MgIrPO$_6$ (10$\bar{1}$0) (space group P$\bar{3}$1c, No. 163) by ML-DFT (r2SCAN) -> work function Φ 6.4 eV
Zr$_5$Cu$_4$ (10$\bar{1}$0) (space group P6$_3$/mcm, No. 193) by ML-DFT (r2SCAN) -> work function Φ 3.7 eV
Y$_2$FeAl$_3$ (10$\bar{1}$1) (space group R$\bar{3}$m, No. 166) by ML-DFT-PBEsol -> work function Φ 3.1 eV
Pt2AuZn (space group P4/mmm), (001) surface by ML-DFT (r2SCAN) -> work function Φ 5.1 eV